Calculated results with some random noise added

Formula & Symmetry & System & Functional & Remark & Result \\
\hline
TiO2 & P42/mnm & F migration by the interstitial mechanism, rutile, charge +1 & approximate DFT-r2SCAN & At the highest saddle the closed shell isn't the lowest electronic state & migration energy (Em) parallel to [1 -1 0] 2.69 eV \\
ordered zinc-blende In0.5Ga0.5As & P-4m2, no. 115 & diffusion of interstitial Ar, q = 0 & approximate DFT-HSE06 & In r2SCAN, at the highest saddle, a mostly filled level lies 0.19 eV above the host's conduction edge, so with that method's gap the defect may not hold this charge there & ΔEm for migration in the (0 0 1) plane 0.83 eV \\
ZrO2 & P21/c & In migration by the interstitial mechanism, monoclinic, charge +3 & approximate DFT-r2SCAN & - & ΔEm for migration in the (-1 0 2) plane 1.58 eV \\
zinc-blende ZnTe & F-43m, no. 216 & diffusion of interstitial In, q = +3 & approximate DFT-r2SCAN & In r2SCAN a form with the displaced host atom further from the guest, or the host further rearranged, lies up to 0.9 eV below the lowest compact form & migration barrier for 3D percolation 0.64 eV \\
fcc Ir & Fm-3m, no. 225 & Va_Ir-mediated Pt_Ir diffusion & approximate DFT-r2SCAN & - & migration barrier for 3D percolation 3.37 eV \\
bixbyite Y2O3 & Ia-3, no. 206 & Va_O-mediated F_O diffusion, q = +1 & approximate DFT-HSE06 & - & migration barrier for 3D percolation 2.12 eV \\
zinc-blende GaSb & F-43m, no. 216 & diffusion of interstitial Ni, q = 0 & approximate DFT-r2SCAN & - & migration barrier for 3D percolation 0.49 eV \\
garnet Y3Al5O12 & Ia-3d, no. 230 & diffusion of interstitial N, q = +3 & approximate DFT-r2SCAN & - & migration barrier for 3D percolation 0.68 eV \\
rhombohedral LaAlO3 & R-3c, no. 167 & diffusion of interstitial Pt, q = +2 & approximate DFT-HSE06 & - & migration barrier for 3D percolation 3.69 eV \\
zinc-blende AlAs & F-43m, no. 216 & Va_Al-mediated B_Al diffusion, q = -3 & approximate DFT-HSE06 & The lowest form's or the saddle's largest moves, in the smaller cell and then in HSE06, add up to over 0.8 Å, so HSE06's value is less sure & migration barrier for 3D percolation 3.05 eV \\
monoclinic HfO2 & P2_1/c, no. 14 & diffusion of interstitial Cu, q = +2, unpaired electrons: 1 & approximate DFT-r2SCAN & - & migration barrier for 3D percolation 3.09 eV \\
ZnO & P63mc & Si migration by the interstitial mechanism, wurtzite, charge +4 & approximate DFT-HSE06 & - & ΔEm for migration in the (0 0 1) plane 2.16 eV \\